These calculated values have been blurred a little, so none is exact.

Method: approximate HSE06 hybrid DFT; property: complex binding energy (neutral defects, positive if bound); structure: Hf-site Si next to a missing O atom in ordered Hf0.5Zr0.5O2 (Pc, atomically ordered alloy); value: 0.37 eV.
[approximate HSE06 hybrid DFT] The Em in the (0 0 1) plane for Cl migration by the vacancy mechanism in Al2O3 (R-3c, corundum, on O's site, paired with a vacancy of O, charge +1) (remark: At the highest saddle the closed shell isn't the lowest electronic state) is 4.92 eV.
In approximate r2SCAN meta-GGA, the lowest energy found at a separation of 4.35 Å relative to the nearest-neighbor pair (charge state -1) associated with O-site N next to Hf-site Ti in hafnon (HfSiO4) is 0.6 eV.
Applied to monolayer GaTe contacted by TiN(100) (remark: this method failed a lab check: a barrier's change between two contacts, against spectra), approximate r2SCAN+rVV10 with HSE06 band edges gives the hole injection barrier as about 1.7 eV.
The complex binding energy (Fermi level at the conduction band minimum, positive if bound) that approximate HSE06 hybrid DFT assigns to Ga on Al's site next to a vacancy of O in θ-Al2O3 (C2/m) is about 1.51 eV.
For vacancy-mediated C diffusion on the N sublattice in wurtzite AlN (P6_3mc, q = 0), the approximate r2SCAN meta-GGA Em in the (0 0 1) plane is 4.7 eV.
Entry for the Si-on-Al or Si-on-Ga substitutional defect at the interface of Al0.5Ga0.5As on (001) GaAs (areal density 1.56 × 10¹⁴ cm⁻²): approximate r2SCAN meta-GGA energy change on moving the impurity from the interior of GaAs to the interior of Al0.5Ga0.5As = about -0.06 eV.
Note that the approximate HSE06 + SOC valence-band offset (InAs0.125P0.875 minus In0.625Ga0.375As) for the InAs0.125P0.875/In0.625Ga0.375As interface (substrate: In0.625Ga0.375As(110)) is -0.6 eV.
With exchange and correlation described by approximate HSE06 hybrid DFT, the Em in the (0 0 1) plane for Al hopping between interstitial positions in wurtzite ZnO (P6_3mc, q = +3) (remark: In r2SCAN a form with the displaced host atom further from the guest, or the host further rearranged, lies up to 0.3 eV below the lowest compact form) is about 1.66 eV.
The approximate HSE06 + SOC valence-band offset (Zn0.9375Mg0.0625S minus Hg0.125Zn0.875S) for the Zn0.9375Mg0.0625S/Hg0.125Zn0.875S interface (substrate: Hg0.125Zn0.875S(001)) is 0.11 eV.
If approximate r2SCAN (Ansatz, on VASP's structure) is used for the boron interstitial at site 1 (1 Co and 3 Si neighbours) in an amorphous Co0.50Si0.50 contact layer on silicon (sample 1), the resulting change in electron barrier height (ΔΦB,n) is 0.0 eV.
For hexagonal La(0001)/cubic C(111) (remark: this method failed a lab check: work of separation), we find the approximate r2SCAN+rVV10 W_sep to be about 5.1 J m⁻².
The approximate r2SCAN+rVV10 with HSE06 band edges functional places the valence-band offset (K2SnCl6 minus SnTe) for Fm-3m K2SnCl6(100) on Fm-3m SnTe(100) at -3.4 eV.
[approximate HSE06 hybrid DFT] The (-/0) thermodynamic transition level below the conduction band edge for Al on Sc's site next to a vacancy of O in cubic Sc2O3 (Ia-3) is -0.03 eV.
Evaluating the energy with respect to the main interfacial site when replacing Si in the silicon interior for C_Ge or C_Si at the Ge/Si(110) interface (areal density 1.59 × 10¹⁴ cm⁻²) with approximate HSE06 hybrid DFT gives 0.1 eV.
Approximate HSE06 hybrid DFT puts the metastable (0/+) thermodynamic transition level below the conduction band edge for a missing Hf atom next to the Li interstitial in monoclinic HfO2 (P2_1/c) (remark: the host may rearrange around v_Hf–Li_i(+1); the host may rearrange around v_Hf–Li_i(0)) at about 4.1 eV.
